Surrogate-model predictions

α-Al2O3, tantalum atom occupying an aluminum site beside calcium at an aluminum site | surrogate HSE06 | binding energy (positive if they attract) (Ca_Al(+1) + Ta_Al(+2) → Ca_Al–Ta_Al(+3)): -0.14 eV
c-Si, nearest-neighbor pair of interstitial Na and a Na atom at an interstitial site | ML-estimated HSE06 | binding energy (attraction positive) for Na_i(+1) + Na_i(+1) → Na_i–Na_i(+2): -0.36 eV
wurtzite ZnO (P63mc), nearest-neighbour pair of F occupying one O site and Y on the Zn sublattice | estimated HSE06 | stabilization energy of the pair in F_O(+1) + Y_Zn(+1) → F_O–Y_Zn(+2): -0.54 eV
wurtzite BeO, Cu on Be's site next to N on O's site | surrogate HSE06 | pair binding energy for a Fermi level at mid-gap: 0.12 eV
monoclinic HfO2, interstitial H paired with a Na interstitial | estimated HSE06 | Fermi-level-dependent binding energy at mid-gap: -0.09 eV
4H-SiC, Cl atom occupying a C site beside Al in place of one Si atom | ML-estimated HSE06 | binding energy of the 0 complex: 1.33 eV
cuprite Cu2O, nearest-neighbour configuration of Al occupying one Cu site and one P atom in place of a host O atom | surrogate HSE06 | E_B (neutral): 1.65 eV
HfZrO4 (Pc), C on Hf's site next to Fe on Zr's site, an ordered alloy | surrogate HSE06 | association energy for C_Hf(+1) + Fe_Zr(+1) → C_Hf–Fe_Zr(+2): 0.56 eV